Surrogate-model predictions

formula  space group  system  theory  remark  result
wurtzite GaN  -  La on Ga's site next to interstitial F  ML-predicted HSE06  shallow levels aren't counted  +1/0 ionization level above the VBM 0.56 eV
rock-salt MgO  -  complex of a K_i interstitial and a Mn interstitial  ML-estimated HSE06  shallow levels aren't counted  E(+4/+3) − E_VBM 1.35 eV
cubic BN  -  Y on the B sublattice adjacent to the Co interstitial  estimated HSE06  shallow levels aren't counted  transition level above valence band (0/-1) 5.01 eV
monoclinic HfO2  -  In on Hf's site next to Na on Hf's site  ML-predicted HSE06  shallow levels aren't counted  +1/0 level, VBM-referenced 0.49 eV
CaF2  Fm-3m  first-neighbour pair formed by C substituting for F and In on the Ca sublattice  ML-predicted HSE06  shallow levels aren't counted  thermodynamic charge transition level (0/-1) from the valence band 5.77 eV
2H-WS2  -  Na_W-Cr_i pair  ML-predicted HSE06  shallow levels aren't counted  +1/0 level relative to the VBM 0.11 eV
CuAu-I ordered InGaAs2  -  Ca_Ga-Ca_Ga pair, an ordered alloy  ML-predicted HSE06  shallow levels aren't counted  transition level above valence band (-1/-2) 0.26 eV
silicon  -  nearest-neighbor pair of a Si interstitial and a N_Si substitution  surrogate HSE06  shallow levels aren't counted  ε(+1/-1) − E_V 0.66 eV
diamond (C)  -  O on C's site next to interstitial F  estimated HSE06  shallow levels aren't counted  ε(-1/-2) referenced to the valence band edge 5.24 eV
β-Ga2O3  -  substitutional Ti on the Ga site and the Li_i defect side by side  ML-estimated HSE06  shallow levels aren't counted  transition level above valence band (+2/+1) 3.11 eV
4H-SiC  -  complex of the N_C substitutional defect and Pd substituting for C at nearest-neighbour separation  surrogate HSE06  shallow levels aren't counted  (+3/+2) level measured from the valence band maximum 0 eV
α-Al2O3  -  P at a site normally held by Al immediately neighbouring an extra K atom between lattice sites  estimated HSE06  shallow levels aren't counted  ε(+1/-1) above the valence band maximum 5.57 eV
alpha-quartz GeO2  P3121  S-on-O substitution next to one Fe atom in place of a host Ge atom  ML-HSE06  shallow levels aren't counted  location of ε(0/-1) above the valence band edge 3.33 eV
2H-MoS2  -  single Fe interstitial in the first coordination shell of substitutional W on the Mo site  ML-predicted HSE06  shallow levels aren't counted  (+2/+1) level measured from the valence band maximum 0.37 eV
wurtzite AlN  P63mc  complex of interstitial Li and one Cl atom in an interstitial position at nearest-neighbour separation  ML-predicted HSE06  shallow levels aren't counted  +1/0 level relative to the VBM 2.68 eV
wurtzite ZnO  -  1NN complex of an extra Li atom between lattice sites with an extra C atom between lattice sites  ML-predicted HSE06  shallow levels aren't counted  ε(+2/+1) referenced to the valence band edge 1.14 eV
bixbyite Y2O3  -  Ti at an Y site paired with an O atom at an interstitial site  ML-HSE06  shallow levels aren't counted  position of the +2/+1 level above the VBM 0.56 eV
zinc-blende BAs  -  Be on B's site next to Cu on B's site  surrogate HSE06  shallow levels aren't counted  location of ε(0/-1) above the valence band edge 0.43 eV
hafnon, HfSiO4  -  Mg on Hf's site next to Ti on Hf's site  ML-predicted HSE06  shallow levels aren't counted  (-3/-4) level measured from the valence band maximum 7.06 eV
zinc-blende SiGe  -  complex of Cu occupying one Ge site and an extra Li atom between lattice sites at nearest-neighbour separation, an ordered alloy  ML-HSE06  shallow levels aren't counted  energy of the -1/-2 transition above the valence band top 0.63 eV
rhombohedral perovskite LaAlO3  -  Ba occupying one Al site immediately neighbouring a single Ta atom replacing La  estimated HSE06  shallow levels aren't counted  E(+2/+1) − E_VBM 1.03 eV
zinc-blende GaAs  F-43m  nearest-neighbor pair of a F atom occupying an As site and B replacing a Ga atom  estimated HSE06  shallow levels aren't counted  ε(0/-2) − E_V 1.31 eV
zinc-blende GaP  F-43m  Li on Ga's site next to interstitial K  estimated HSE06  shallow levels aren't counted  transition level above valence band (0/-1) 0.19 eV
crystalline InGaZnO4, with Ga and Zn ordered in rows  -  Sr replacing a Ga atom beside Sn in place of one In atom  ML-predicted HSE06  shallow levels aren't counted  (+2/+1) level measured from the valence band maximum 0.19 eV